Approximate values: calculated results with some random noise added.

The table lists the approximate DFT (r2SCAN) segregation energy (from the interior of GaSb) for Sc in place of Ga at the interface of InAs on GaSb(001) (1.33×10¹⁴ per cm²) as -0.10 eV.
The entry for Te on As's site next to a vacancy of Ga in CuAu-I ordered InGaAs2 (P-4m2, an ordered alloy) (remark: v_Ga can rearrange into a lower defect) records the approximate DFT (r2SCAN) binding energy (positive if they attract) (Te_As(+1) + v_Ga(-3) → Te_As–v_Ga(-2)) as 1.55 eV.
Based on approximate hybrid DFT (HSE06), the energy relative to the main interface site (in place of Si, in the third atomic layer of Si) for P in place of Ge or Si at the interface of Ge on Si(111) (1.95×10¹⁴ per cm²) is estimated at about 0.03 eV.
For Bi incorporated on Ge or Si sites at the boundary between the Ge layer and the underlying Si(110) (0.8×10¹⁴ per cm²), the segregation energy (from the interior of Si) expected from approximate DFT (r2SCAN) is -0.02 eV.
Within the approximate HSE06 + spin-orbit coupling approximation, the hole barrier from the first layer into the second for Zn0.75Cd0.25S0.8125Te0.1875/Al0.875Ga0.125As0.9375Sb0.0625 on GaAs(110) takes the value -0.58 eV.
What does approximate HSE06 + spin-orbit coupling give for the shift of the electron barrier of substitutional Sn on Si site 3 (5 Ti and 2 Si neighbors) in the film of the amorphous Ti<sub>0.50</sub>Si<sub>0.50</sub>/Si contact (sample 23)? about 0.02 eV.
We report the approximate hybrid DFT (HSE06) binding energy (positive if they attract) (between neutral defects) for a Sn<sub>Ga</sub>-H<sub>i</sub> pair in hexagonal GaN as 1.42 eV.
Question: For the 2D heterostructure MoSSe/ZrSe<sub>2</sub>, what is the electron barrier from the lower sheet into the upper in approximate r2SCAN+rVV10 with HSE06 band edges? Answer: about 1.08 eV.
Question: For the Sc-for-Ga or Sc-for-In substitution at the heterointerface of In<sub>0.25</sub>Ga<sub>0.75</sub>N on (0001)-oriented GaN (2.85×10¹⁴ per cm²) (remark: a nearly equal site gives another shift), what is the segregation energy (from the interior of GaN) in approximate hybrid DFT (HSE06)? Answer: about -0.11 eV.
The transition level above valence band (+1/0) for a Mg<sub>B</sub>-V<sub>N</sub> pair in BN (#216), according to approximate PBE0, is 1.76 eV.
In the case of a substitutional P impurity (Ge or Si site) at the Si<sub>0.5</sub>Ge<sub>0.5</sub>-on-Si(001) interface (1.69×10¹⁴ per cm²) (remark: the alloy is an ordered stand-in), the segregation energy (from the interior of Si) from approximate hybrid DFT (HSE06) is 0.06 eV.
The approximate DFT (r2SCAN) value of the binding energy (positive if they attract) (Zr_Hf(0) + Li_i(0) → Zr_Hf–Li_i(0)) for Zr on Hf's site next to interstitial Li in monoclinic HfO2 (P21/c) (remark: some electrons of Zr_Hf–Li_i(0) may be the host's own) is 0.26 eV.
The entry for a substitutional N impurity (Ge or Si site) at the Si<sub>0.5</sub>Ge<sub>0.5</sub>-on-Si(001) interface (1.69×10¹⁴ per cm²) (remark: another sort of site lies lower; the alloy is an ordered stand-in) records the approximate hybrid DFT (HSE06) segregation energy (from the interior of Si) as -0.22 eV.
Our approximate PBE0 estimate of the transition level above valence band (0/-1) for a V<sub>O</sub> center in HfZrO<sub>4</sub> (#7, an ordered alloy) is about 5.5 eV.
For a C<sub>O</sub>-Si<sub>Al</sub> pair in α-Al<sub>2</sub>O<sub>3</sub>, approximate DFT (r2SCAN) gives the binding energy (positive if they attract) (C_O(-1) + Si_Al(+1) → C_O–Si_Al(0)) as about 1.3 eV.
Using approximate r2SCAN+rVV10 with HSE06 band edges, we find that the electron barrier from the lower sheet into the upper for the 2D heterostructure GaTe/W<sub>0.25</sub>Mo<sub>0.75</sub>S<sub>2</sub> is 0.5 eV.
With approximate DFT (r2SCAN), the segregation energy (from the interior of AlN) for the Sc-for-Al or Sc-for-Ga substitution at the heterointerface of AlN on (0001)-oriented GaN (2.85×10¹⁴ per cm²) is 0.11 eV.
For reference, the approximate DFT (r2SCAN) segregation energy (from the interior of Si0.75Ge0.25) for selenium occupying germanium or silicon sites at the interface of silicon grown on (001)-oriented Si<sub>0.75</sub>Ge<sub>0.25</sub> (1.66×10¹⁴ per cm²) (remark: the alloy is an ordered stand-in) is 0.04 eV.
